Task: estimate the ML-r2SCAN with HSE06 band edges result for an O vacancy defect ($\mathrm{Vac_{O}}$) in AgSnSbO$_5$ [C2/c] (optimal growth conditions for forming the defect) (remark: further charges may be stable).
Answer: formation energy at the VBM for charge state 0 1.99 eV

Q: What does ML-DFT (r2SCAN) give for the Ca-Eu-In compound CaEuIn [P-6m2]?
A: The lowest of the three principal unscreened plasma energies is 1.33 eV.

Task: estimate the ML-DFT (r2SCAN) result for Ca$_4$Sc$_{10}$Cu$_6$Sn$_8$Pt$_{11}$ [Fmmm].
Answer: optical reflectivity R at 650 nm 51.1 %

Q: What does ML-DFT (r2SCAN) give for YRuSi [P4/nmm]?
A: The interband imaginary permittivity ε″ at 5 eV is 8.8.

Q: What does ML-DFT (r2SCAN) give for a neutral O vacancy in ZnSc2O4 [Fd-3m]?
A: The M$_{tot}$(with vacancy) − M$_{tot}$(pristine) is 0.000 Bohr magnetons.

Task: estimate the ML-HSE06 with spin–orbit coupling result for the Ga$_{0.375}$Al$_{0.625}$P/Ga$_{0.0625}$Al$_{0.9375}$As heterojunction on Al$_{0.4375}$Ga$_{0.5625}$As(001).
Answer: predicted band gap E$_g$ of Al$_{0.9375}$Ga$_{0.0625}$As 1.98 eV

Q: What does ML-DFT (r2SCAN) give for the Ti-Pt-Al compound TiPtAl [P-62m]?
A: The interband imaginary permittivity ε″ at 0.5 eV is 28.9.

Q: What does ML-r2SCAN+U shifted to the HSE06 gap give for Rb2CuF5 [P4/mmm]?
A: The birefringence at a wavelength of 589 nm is 0.153.